Estimates for ideal, clean interfaces

| Formula | Method | Remark | Ideal work of separation [J m-2] |
|---|---|---|---|
| P63/mcm Ti5Si3(10-10) on Cmcm Pd3S(001) | estimated r2SCAN+rVV10 | - | 4.52 |
| Nb(110)/Sc-terminated aluminium diboride-type ScB2(11−21) stack | estimated r2SCAN+rVV10 | this method has passed no lab check, and failed one on pairs that react | 2.72 |